## Y2ZnS4 [Pnma], O_S, Δμ at the growth limit of lowest defect ΔHf
ML-r²SCAN with HSE06 band edges results
remark: further charges may be stable
E_form at the VBM (q = 0): 0.90 eV

## CuNaW2O8 [C2/c], V_Cu, Δμ at the growth limit of lowest defect ΔHf
ML-r²SCAN with HSE06 band edges results
remark: further charges may be stable
E_form at the VBM (q = 0): 3.01 eV

## Cu2ZnGeSe2S2 [Pmn21], N_S, Δμ at the growth limit of lowest defect ΔHf
ML-r²SCAN with HSE06 band edges results
remark: further charges may be stable
E_form at the VBM (q = 0): 2.88 eV

## Cd4TeS3 [R3m], interstitial H, in the growth that favours it most
ML-r²SCAN+rVV10 with HSE06 band edges results
remark: further charges may be stable
E_form at the VBM (q = 0): 1.98 eV